Surrogate-model predictions

formula; functional; remark; ideal work of separation [J/m2]
hcp Os (10-10) deposited on orthorhombic BaAu2P4 (001); ML-r2SCAN+rVV10; this method failed a lab check: work of separation; 3.43
hexagonal Re (0001) deposited on hexagonal MgTe (10-10); ML-r2SCAN+rVV10; this method failed a lab check: work of separation; 1.35
Pnma Nb2C(100) on Fm-3m VH2(111); ML-r2SCAN+rVV10; -; 2.69
hexagonal LaCu2 (10-11) deposited on orthorhombic PdGe (101); ML-r2SCAN+rVV10; -; 2.42
Pm-3m RuAl(110) on I4/mcm CuAl2(110); ML-r2SCAN+rVV10; -; 3.82
orthorhombic Ca2SnO4 (010) deposited on palmierite-type Ba3V2O8 (0001); ML-r2SCAN+rVV10; -; 0.9
Pd (111) on C (001) (diamond structure); ML-r2SCAN+rVV10; this method failed its lab check; 3.75
hexagonal MoN (11-20) deposited on antifluorite K2Te (111); ML-r2SCAN+rVV10; this method failed a lab check: work of separation; 1.07
orthorhombic Nb2B3 (010) deposited on rhombohedral GeSb2Te4 (0001); ML-r2SCAN+rVV10; this method failed a lab check: work of separation; 2.12
orthorhombic IrSi (010) deposited on hexagonal Tm (0001); ML-r2SCAN+rVV10; -; 4.15
rhombohedral Bi2Te2Se (0001) deposited on tetragonal Ba4Sb2O (001); ML-r2SCAN+rVV10; -; 0.44
β-Mn-type Mo3Al2C (100) deposited on cubic Ta3Al2C (100); ML-r2SCAN+rVV10; -; 5.22
Pm-3m PdCu3(100) on P6222 NbGe2(0001); ML-r2SCAN+rVV10; -; 3.31
face-centered cubic Ni (110) deposited on fcc Co (111); ML-r2SCAN+rVV10; -; 3.92
cubic ZnS (110) deposited on B1 KI (100); ML-r2SCAN+rVV10; -; 0.24
Pm-3m HoHg(111) on Fm-3m InTe(110); ML-r2SCAN+rVV10; -; 2.04
P6/mmm LaGa2(0001) on Pnma AlO2H(100); ML-r2SCAN+rVV10; this method failed a lab check: work of separation; 0.81
cubic LaPd3 (100) deposited on orthorhombic LaAsTe (101); ML-r2SCAN+rVV10; this method failed a lab check: work of separation; 1.85
tetragonal Ba2OTe (001) deposited on rhombohedral GaF3 (01-12); ML-r2SCAN+rVV10; -; 0.5
tetragonal BaNb4O6 (001) deposited on zinc-blende ZnTe (100); ML-r2SCAN+rVV10; this method failed a lab check: work of separation; 1.07
hexagonal Ho (0001) deposited on hexagonal NiSb (0001); ML-r2SCAN+rVV10; -; 3.64
hexagonal Ho (10-11) deposited on orthorhombic Ba2ZnAs2 (010); ML-r2SCAN+rVV10; this method failed a lab check: work of separation; 1.14
orthorhombic IrSi (101) deposited on monoclinic Y2SiO5 (11-1); ML-r2SCAN+rVV10; this method failed a lab check: work of separation; 1.31
rhombohedral CsICl2 (11-20) deposited on orthorhombic Sr2PdO3 (001); ML-r2SCAN+rVV10; -; 0.43
Fm-3m ScSe(100) on P63/mmc YCuO2(10-10); ML-r2SCAN+rVV10; this method failed a lab check: work of separation; 0.92
orthorhombic SrNbO3 (100) deposited on NiAs-type RhTe (10-10); ML-r2SCAN+rVV10; -; 1.35
α-Ti3AlC2 (0001) deposited on orthorhombic ZrSi (010); ML-r2SCAN+rVV10; -; 4.13
Cu(111) on Ti-ended Ti3AlC2(0001) (312 MAX structure); ML-r2SCAN+rVV10; this method has passed no lab check, and failed one on pairs that react; 4.12
Pd (111) on PdSi (011) (MnP structure); ML-r2SCAN+rVV10; this method has passed no lab check, and failed one on pairs that react; 3.79
Fm-3m Al(100) on Pnma TlAgTe(100); ML-r2SCAN+rVV10; this method failed a lab check: work of separation; 0.87
orthorhombic Sr3GeO (100) deposited on SiO2 (100) (P41212); ML-r2SCAN+rVV10; -; 3.23
C-type Lu2O3 (110) deposited on orthorhombic P2O5 (100); ML-r2SCAN+rVV10; -; 0.62